Approximate values from a learned model for possibly hypothetical materials

With ML-r²SCAN with hybrid band edges, we obtain for GaN covered by YO₀.₉₁N₀.₃₉ (remark: a learned potential made the glass; this method failed a lab check) an electron barrier of 0.7 eV.
Calculations on amorphous P0.8Ti0.2O2.06N0.23 on 4H-SiC with ML-r²SCAN with hybrid band edges (remark: a learned potential made the glass; this method failed a lab check) yield an electron barrier of 2.0 eV.
With ML-r²SCAN with hybrid band edges, we obtain for GaSb covered by Hf₀.₆P₀.₄O₁.₆N₀.₄ (remark: a learned potential made the glass; this method failed a lab check) an electron barrier of 2.6 eV.
Calculations on GaN covered by TiₓGe₁₋ₓO₂ (x = 0.7) with ML-r²SCAN with hybrid band edges (remark: a learned potential made the glass; this method failed a lab check) yield an electron barrier of 1.1 eV.
With ML-r²SCAN with hybrid band edges, we obtain for 4H-SiC covered by Zn₀.₈Si₀.₂O₁.₂ (remark: a learned potential made the glass; this method failed a lab check) an electron barrier of -1.0 eV.
Calculations on GaN covered by Al₀.₈Er₀.₂O₁.₅ with ML-r²SCAN with hybrid band edges (remark: a learned potential made the glass; this method failed a lab check; 4f levels left out) yield an electron barrier of 2.3 eV.
With ML-r²SCAN with hybrid band edges, we obtain for amorphous Nb0.7Y0.3O2.2 on monolayer MoS2 (remark: a learned potential made the glass; this method failed a lab check) an electron barrier of 1.0 eV.
Calculations on amorphous Y0.7Mg0.3O1.35 on InGaAs2 with ML-r²SCAN with hybrid band edges (remark: a learned potential made the glass; this method failed a lab check) yield an electron barrier of 2.6 eV.
With ML-r²SCAN with hybrid band edges, we obtain for Ga₂AsSb covered by ZrO₂ (remark: a learned potential made the glass; this method failed a lab check) an electron barrier of 1.9 eV.
With ML-r²SCAN with hybrid band edges, we obtain for MoTe₂ monolayer covered by Hf₂Y₂O₇ (remark: a learned potential made the glass; this method failed a lab check) an electron barrier of 2.5 eV.
Calculations on amorphous Al2Ti2O7 on monolayer WS2 with ML-r²SCAN with hybrid band edges (remark: a learned potential made the glass; this method failed a lab check) yield an electron barrier of 0.6 eV.
With ML-r²SCAN with hybrid band edges, we obtain for Si covered by Mg₀.₈Sm₀.₂O₁.₁ (remark: a learned potential made the glass; this method failed a lab check; 4f levels left out) an electron barrier of 1.5 eV.
Calculations on InGaAs₂ covered by HfₓGe₁₋ₓO₂ (x = 0.6) with ML-r²SCAN with hybrid band edges (remark: a learned potential made the glass; this method failed a lab check) yield an electron barrier of 2.5 eV.
With ML-r²SCAN with hybrid band edges, we obtain for WS₂ monolayer covered by NbO₁.₅₂N₀.₆₅ (remark: a learned potential made the glass; this method failed a lab check) an electron barrier of -0.3 eV.
Calculations on Si covered by Si₀.₈Be₀.₂O₁.₈ with ML-r²SCAN with hybrid band edges (remark: a learned potential made the glass; this method failed a lab check) yield an electron barrier of 3.0 eV.
Calculations on amorphous BeZrO3 on GaN with ML-r²SCAN with hybrid band edges (remark: a learned potential made the glass; this method failed a lab check) yield an electron barrier of 1.8 eV.
Calculations on WSe₂ monolayer covered by Be₀.₆Si₀.₄O₁.₄ with ML-r²SCAN with hybrid band edges (remark: a learned potential made the glass; this method failed a lab check) yield an electron barrier of 2.4 eV.
With ML-r²SCAN with hybrid band edges, we obtain for WSe₂ monolayer covered by Ge₂Sm₂O₇ (remark: a learned potential made the glass; this method failed a lab check; 4f levels left out) an electron barrier of 1.2 eV.
With ML-r²SCAN with hybrid band edges, we obtain for amorphous Sn0.8Al0.2O1.9 on GaN (remark: a learned potential made the glass; this method failed a lab check) an electron barrier of -0.8 eV.
Calculations on Ge covered by Mg₀.₆Sc₀.₄O₁.₂ with ML-r²SCAN with hybrid band edges (remark: a learned potential made the glass; this method failed a lab check) yield an electron barrier of 2.6 eV.
With ML-r²SCAN with hybrid band edges, we obtain for GaN covered by Sr₂La₂O₅ (remark: a learned potential made the glass; this method failed a lab check) an electron barrier of 1.4 eV.
Calculations on amorphous Si0.6Hf0.4O1.71N0.19 on GaAs with ML-r²SCAN with hybrid band edges (remark: a learned potential made the glass; this method failed a lab check) yield an electron barrier of 2.9 eV.
Calculations on 4H-SiC covered by Lu₀.₈Ga₀.₂O₁.₅ with ML-r²SCAN with hybrid band edges (remark: a learned potential made the glass; this method failed a lab check) yield an electron barrier of -0.1 eV.
Calculations on 4H-SiC covered by Ho₀.₉Al₀.₁O₁.₅ with ML-r²SCAN with hybrid band edges (remark: a learned potential made the glass; this method failed a lab check; 4f levels left out) yield an electron barrier of 0.0 eV.